Estimates for ideal, clean interfaces

Cmcm TaB(010) on Pmc21 AlInN2(010) [wurtzite (10-10)]
functional: ML-estimated r²SCAN+rVV10
remark: this method failed a lab check: work of separation
work of separation: 3.7 J/m^2